Task: estimate the ML-r2SCAN+rVV10 result for Sr10BiSbAs2Se5 [C2/m].
Answer: SOC-corrected formation energy -1.83 eV atom⁻¹